Properties predicted by machine learning (not calculations):

- FrCuZnF6 (P-31c): ML-r²SCAN shifted to the HSE06 gap constringence 18
- C7H3ClN4 (P21/c): ML-r²SCAN+rVV10 shifted to the HSE06 gap constringence 16
- NaK₅Br₆ (C2/m): ML-r²SCAN shifted to the HSE06 gap+SOC constringence 38
- Hg₂CuSrF₈ (P1̄): ML-r²SCAN shifted to the HSE06 gap constringence 46
- Li2BiTaO6 (R-3): ML-r²SCAN+rVV10 shifted to the HSE06 gap constringence 13
- Li₄HF₃ (Pm3̄m): ML-r²SCAN shifted to the HSE06 gap constringence 59
- Ga₂LiKCs₄F₁₂ (R3̄m): ML-r²SCAN+U shifted to the HSE06 gap constringence 96
- Bi₃Ca₄F₁₇ (P1): ML-r²SCAN shifted to the HSE06 gap constringence 52
- C₁₅H₁₃IN₂OS (P1̄): ML-r²SCAN+rVV10 shifted to the HSE06 gap constringence 14
- C₁₂H₈Cl₂N₂O₂Os (Pc): ML-r²SCAN+rVV10 shifted to the HSE06 gap constringence 12
- B₉H₁₁NO₆S (P1̄): ML-r²SCAN+rVV10 shifted to the HSE06 gap constringence 37
- CaNaKI₂F₂ (R3): ML-r²SCAN shifted to the HSE06 gap constringence 30
- NASICON-type NaTi₂As₃O₁₂: ML-r²SCAN with independent particles and HSE06's gap constringence 25
- Nb₄Ti₄YLa₃O₂₄ (I4̄): ML-r²SCAN shifted to the HSE06 gap constringence 24
- MoRa₂O₅ (C2/m): ML-r²SCAN shifted to the HSE06 gap constringence 27
- LuCaF₅ (C2/c): ML-r²SCAN shifted to the HSE06 gap+SOC constringence 97
- Hg3S2Cl2 (I213): ML-r²SCAN+rVV10 shifted to the HSE06 gap constringence 16
- Hf₃H₆K₂N₁₀O₄ (Cmc2₁): ML-r²SCAN+rVV10 shifted to the HSE06 gap constringence 28
- Ta₃LuS₉ (C2/m): ML-r²SCAN shifted to the HSE06 gap constringence 7
- Mo₇K₂O₂₂ (C2/c): ML-r²SCAN shifted to the HSE06 gap constringence 19
- Sc₂CaO₄ (Fd3̄m): ML-r²SCAN+U shifted to the HSE06 gap constringence 40
- K₃CO₃F (R3̄c): ML-r²SCAN shifted to the HSE06 gap constringence 70
- Sc₂BaGeF₁₂ (Cmm2): ML-r²SCAN shifted to the HSE06 gap constringence 91
- Mo₂Cr₃O₁₂ (Pbcn): ML-r²SCAN shifted to the HSE06 gap constringence 9